Estimates from a network trained on simulations for known or invented materials (not calculations).

Formula, Symmetry, Method, Remark, Minimum lattice thermal conductivity [W/(m K)]
Zr2MoCu, "P4/mmm, no. 123", ML-DFT-r2SCAN, "probably metallic, and in good metals electrons carry most of the heat", 0.75
Ti6C2PO3, "C2/m, no. 12", ML-DFT-r2SCAN, "probably metallic, and in good metals electrons carry most of the heat", 2.1
Ag2Al3, "I4/mmm, no. 139", ML-DFT-r2SCAN, "probably metallic, and in good metals electrons carry most of the heat", 0.83
TiLuPdAu, "I-4m2, no. 119", ML-DFT-r2SCAN, "probably metallic, and in good metals electrons carry most of the heat", 0.59